Estimated by a model fitted to DFT

Formula  Functional  Remark  Interfacial work of separation [J m⁻²]
Cu3Au-type VIr3(100) on an orthorhombic CoGe2(201) substrate  ML-estimated r2SCAN+rVV10  -  4.64
hexagonal K3Sb(10-10) on a hexagonal GaS(0001) substrate  ML-estimated r2SCAN+rVV10  -  0.29
Ni(001)–MoO2(−101) interface  ML-estimated r2SCAN+rVV10  this method has passed no lab check, and failed one on pairs that react  2.15
TiSi2(010) [Cmcm] on an orthorhombic ScAlN2(110) [wurtzite (10-10)] substrate  ML-estimated r2SCAN+rVV10  this method failed a lab check: work of separation  2.09
MAX-phase Ti2GaN(0001) on a ζ-Fe2N-type V2C(010) substrate  ML-estimated r2SCAN+rVV10  -  4.97
rhombohedral RbLaO2(0001) on a CrVO4-type InVO4(010) substrate  ML-estimated r2SCAN+rVV10  -  0.59
P42/mnm MgF2(110) on I-42d CdSiAs2(101)  ML-estimated r2SCAN+rVV10  -  0.37
orthorhombic PdSe2(001) on a rhombohedral LaCuO2(01-12) substrate  ML-estimated r2SCAN+rVV10  -  0.59